a Nb3Ta/Al2O3 gate stack, interfacial oxygen 7 nm⁻² was studied in ML-DFT-r2SCAN (remark: a learned potential made the glass; this method failed a lab check), where its effective work function equals 4.36 eV. a NbBe/ZrO2 gate stack was studied in ML-DFT-r2SCAN (remark: a learned potential made the glass; this method failed a lab check), where its effective work function equals 3.88 eV.